Values estimated by a neural network for known or invented materials

When a Sb monovacancy in Al2Cd6Sb3As3 (#62) is calculated with ML-r2SCAN with HSE06 band edges (remark: further charges may be stable), the donor level (+/0) above E_v is 0.44 eV.
When monolayer BiOCl on TiC(100) is calculated with ML-r2SCAN+rVV10, the W_ad (unrelaxed) is 0.33 J/m².
When Fm-3m Au(111) on P-3m1 CaMg2Bi2(0001) is calculated with ML-r2SCAN+rVV10 with HSE06 band edges (remark: this method failed a lab check), the n-type SBH is 0.80 eV.
When the (0001) facet of LaOF (#166) is calculated with ML-r2SCAN, the IP is 5.88 eV.